| Crystal | Symmetry | Case | Theory | Defect formation energy [eV] |
|---|---|---|---|---|
| S2 Se1 Zr2 | #12 | neutral selenium-site vacancy, Se-rich regime | ML-r2SCAN | 3.8 |
| In1 K3 S3 | #12 | neutral sulfur-site vacancy, S-rich regime | ML-r2SCAN | 2.5 |
| ZrTi4N6 | Cmcm | neutral N vacancy, N-rich | ML-r2SCAN | 2.7 |
| Bi9 Mn3 Na1 Te18 | #13 | neutral manganese-site vacancy, Mn-rich regime | ML-r2SCAN+rVV10 | 1.9 |
| B4 Ta1 Y1 | #65 | neutral tantalum-site vacancy, Ta-rich regime | ML-r2SCAN | 4.2 |
| Ba4 Mo1 O11 Zr2 | #139 | neutral oxygen-site vacancy, O-rich regime | ML-PBE0 | 4.3 |
| Cu1 Li1 Rh1 Zn1 | #216 | neutral copper-site vacancy, Cu-rich regime | ML-r2SCAN | 0.9 |
| Zr2NS | P63/mmc | neutral N vacancy, N-rich | ML-r2SCAN | 3.7 |
| C1 Co2 La1 Sn2 Y1 | #8 | neutral cobalt-site vacancy, Co-rich regime | ML-r2SCAN | 0.6 |
| H1 N2 P1 Th2 | #63 | neutral thorium-site vacancy, Th-rich regime | ML-r2SCAN | 7.4 |
| stannite Ag₂ZnSiS₄ | - | neutral sulfur-site vacancy, S-rich regime | ML-HSE06+D3 | 2.4 |
| Na1 Sb1 Te2 | #166 | neutral sodium-site vacancy, Na-rich regime | ML-r2SCAN+rVV10 | 2.2 |